Estimated by a model fitted to DFT

ML-DFT-HSE06 run on cubic diamond (carbon), substitutional Pt dopant next to a substitutional vanadium dopant finished: binding energy (positive if they attract) (Pt_C(-1) + vanadium_C(-1) → Pt_C–vanadium_C(-2)) = 2.13 eV
ML-estimated HSE06 run on 4H-SiC, single Co atom replacing C in the first coordination shell of the Ge-on-Si substitution finished: fixed-charge binding energy (q = -1) = 0.06 eV
surrogate HSE06 run on wurtzite AlN, Si substituting for N as a nearest neighbour of one Be atom in place of a host Al atom finished: binding energy with pair and constituents neutral = 2.71 eV
surrogate HSE06 run on α-Al2O3 (R-3c), Ti replacing an Al atom paired with a Be interstitial (remark: shallow levels aren't counted) finished: energy of the +1/0 transition above the valence band top = 6.48 eV
ML-HSE06 run on HfZrO4 (Pc), substitutional Se on the O sublattice next to the O vacancy, an ordered alloy (remark: shallow levels aren't counted) finished: (+1/0) level measured from the valence band maximum = 4.07 eV
surrogate HSE06 run on bixbyite In2O3 (Ia-3), Al replacing an In atom next to Be in place of one In atom (remark: shallow levels aren't counted) finished: ε(+2/+1) − E_V = 0.49 eV
estimated HSE06 run on In0.5Ga0.5As, with In and Ga in alternate (001) planes (the real alloy is mostly random), N replacing an As atom paired with Si replacing a Ga atom finished: energy released by the reaction N_As(0) + Si_Ga(+1) → N_As–Si_Ga(+1) = -0.03 eV
ML-HSE06 run on TiO2, Si_i in the 0 charge state, rutile finished: migration barrier = 1.08 eV
ML-predicted HSE06 run on β-Si3N4, interstitial Cr in the first coordination shell of an extra O atom between lattice sites (remark: shallow levels aren't counted) finished: E(+2/+1) − E_VBM = 0.95 eV
ML-HSE06 run on wurtzite ZnO, substitutional Re on the Zn site adjacent to Se on the O sublattice finished: binding energy with the Fermi level at mid-gap = 0.16 eV
ML-estimated HSE06 run on zinc-blende GaAs, Al at a site normally held by Ga directly beside one F atom in place of a host As atom (remark: shallow levels aren't counted) finished: thermodynamic 0/-2 level above the valence band = 1.28 eV
ML-estimated HSE06 run on alpha-quartz SiO2 (P3221), N-on-O substitution next to Cd on the Si sublattice (remark: shallow levels aren't counted) finished: transition level above valence band (+2/+1) = 1.1 eV
ML-predicted HSE06 run on diamond-cubic Ge (Fd-3m), substitutional N on the Ge site directly beside P occupying one Ge site finished: binding energy (positive if they attract) (between neutral defects) = 1.47 eV
ML-predicted r2SCAN run on wurtzite GaN, W interstitial in charge state +1 finished: long-range migration barrier = 1.24 eV
estimated HSE06 run on cubic ZnTe, complex of a C_Te substitution and zinc in place of one tellurium atom finished: pair binding energy for a Fermi level at mid-gap = 1.19 eV
ML-predicted r2SCAN run on cuprite Cu2O, interstitial N atom in the +1 charge state finished: migration barrier = 1.12 eV
ML-estimated HSE06 run on rhombohedral LaAlO3, Zr_La substitution paired with an extra, interstitial Na atom finished: binding energy for E_F pinned at mid-gap = 0.15 eV
ML-estimated HSE06 run on diamond cubic Si (Fd-3m), interstitial N in the first coordination shell of interstitial K finished: binding energy when E_F lies at the valence band's top = 0.27 eV
surrogate HSE06 run on monoclinic ZrO2 (P21/c), As_O-F_O complex (remark: shallow levels aren't counted) finished: energy of the +3/+2 transition above the valence band top = 2.03 eV
surrogate HSE06 run on β-Ga2O3 (C2/m), Si atom occupying a Ga site beside As at a Ga site finished: E_B (neutral) = 0.11 eV
surrogate HSE06 run on h-BN (P63/mmc), Ta on B's site next to interstitial O finished: fixed-charge binding energy for Ta_B(+1) + O_i(0) → Ta_B–O_i(+1) = 2.77 eV
ML-estimated HSE06 run on bixbyite Y2O3, substitutional C on the O site immediately neighbouring the F_i defect (remark: shallow levels aren't counted) finished: ε(+1/0) − E_V = 3.37 eV
estimated r2SCAN run on ZrSiO4 (I41/amd), C migration by the interstitial mechanism, zircon-type, charge -2 finished: migration energy = 1.26 eV
ML-estimated HSE06 run on bulk 2H-MoS2, W on Mo's site next to interstitial Be (remark: shallow levels aren't counted) finished: +1/0 thermodynamic level below the CBM = 0.3 eV